monoclinic Tl4O5F2 (space group C2/m)
functional: ML-G0W0 with spin-orbit coupling
predicted E_g: 0.79 eV

TiNb3Cu2NiS9 (space group Pnma)
functional: ML-DFT-HSE06
predicted E_g: 0.00 eV

monoclinic W7OsZr24N48 (space group Cm)
functional: ML-HSE06 with spin-orbit coupling
predicted E_g: 1.29 eV

triclinic C8H19NO8 (space group P-1)
functional: ML-DFT-HSE06
predicted E_g: 6.49 eV

monoclinic AgMg3PtAs3O12 (space group P21/c)
functional: ML-G₀W₀@HSE06 with spin-orbit coupling
predicted E_g: 4.47 eV

tetragonal SnIn2MgN4 (space group P-421c)
functional: ML-DFT-HSE06
predicted E_g: 1.27 eV

hexagonal CuY2PO2 (space group P63/mmc)
functional: ML-DFT-HSE06
predicted E_g: 0.72 eV

rhombohedral Ni3La7BrO16 (space group R-3m)
functional: ML-DD-r2SCANH
predicted E_g: 2.65 eV

monoclinic U2AgIn3Te6 (space group C2/m)
functional: ML-DFT-HSE06
predicted E_g: 0.09 eV

rhombohedral LaSc3Al4O12 (space group R32)
functional: ML-DFT-HSE06
predicted E_g: 6.09 eV

cubic VSr6O8 (space group Fm-3m)
functional: ML-DFT-HSE06
predicted E_g: 2.65 eV

Na14Cd3Sb4O20 (space group P-1)
functional: ML-DFT-HSE06
predicted E_g: 3.18 eV